Learned estimates of DFT results for materials that may not exist (not simulated directly):

We ran ML-r²SCAN on GdCu2NiIr (C2/c) and found that its ΔE<sub>f</sub> is -0.33 eV per atom.
When the (100) surface of CdS (Fm-3m) (from the bulk band edges) is calculated with ML-r²SCAN, the ionization potential is 5.47 eV.